Machine-learning estimates, not calculations

Crystal & Functional & Remark & Work of separation [J/m²] \\
\hline
LaFeO3(110) on a SrCu2O2(100) substrate & estimated r2SCAN+rVV10 & - & 1.42 \\
Fm-3m PbF2(110) on I-42d CdGeAs2(110) & estimated r2SCAN+rVV10 & - & 0.66 \\
Cu(110) on a wurtzite CuI(10-10) substrate & estimated r2SCAN+rVV10 & this method failed a lab check: work of separation & 1.28 \\
Hf3Si2(110) on a TiO(201) substrate & estimated r2SCAN+rVV10 & - & 3.19 \\
Nb2B3(010) on a PrPt2(110) substrate & estimated r2SCAN+rVV10 & - & 3.71 \\
Sb2Te2Se(0001) on a BaMg2P2(0001) substrate & estimated r2SCAN+rVV10 & - & 0.56 \\
Zn(0001) on a SrCaGe(100) substrate & estimated r2SCAN+rVV10 & this method failed a lab check: work of separation & 1.13 \\
P-3m1 TiTe2(0001) on Pm-3m TbMg(100) & estimated r2SCAN+rVV10 & - & 2.06 \\